Machine-learning estimates, not calculations

formula; theory; remark; work of separation [J/m²]
cubic Al (111)/hexagonal Dy (10-10); ML-predicted r2SCAN+rVV10; -; 2.33
interface between Ni (001) and MgSiN2 (100); ML-predicted r2SCAN+rVV10; this method failed its lab check; 2.62
P63/mmc Ru2B3(10-12) on P6/mmm BaAg5(10-10); ML-predicted r2SCAN+rVV10; -; 2.35
interface between Ca (001) and B-ended ReB2 (0001); ML-predicted r2SCAN+rVV10; this method has passed no lab check, and failed one on pairs that react; 2.72
interface between Ce (111) and RhSi (001); ML-predicted r2SCAN+rVV10; this method has passed no lab check, and failed one on pairs that react; 3.08
P4/mmm MnPt(101) on P63/mmc Ti3Al(10-10); ML-predicted r2SCAN+rVV10; -; 4.23
cubic Pb (111)/rhombohedral KErS2 (10-11); ML-predicted r2SCAN+rVV10; this method failed a lab check: work of separation; 0.44
cubic ScPd3 (100)/cubic Ni3Si (100); ML-predicted r2SCAN+rVV10; -; 4.22
R-3m Y2C(0001) on R-3m AgInO2(01-12); ML-predicted r2SCAN+rVV10; this method failed a lab check: work of separation; 3.72
cubic Si (110)/cubic GaN (110); ML-predicted r2SCAN+rVV10; -; 2.68
cubic Al (110)/cubic PdGa (110); ML-predicted r2SCAN+rVV10; -; 3.25
I4/mcm W5Si3(101) on Im-3m Fe(110); ML-predicted r2SCAN+rVV10; -; 4.8
cubic TiC (100)/tetragonal Cu2CdSiTe4 (001); ML-predicted r2SCAN+rVV10; this method failed a lab check: work of separation; 1.04
tetragonal FePt (001)/trigonal CaCd2As2 (10-11); ML-predicted r2SCAN+rVV10; this method failed a lab check: work of separation; 2.58
Pm-3m CuAu3(110) on Fm-3m Cu(111); ML-predicted r2SCAN+rVV10; -; 2.72
tetragonal FePt (101)/orthorhombic MoGe2 (100); ML-predicted r2SCAN+rVV10; -; 2.9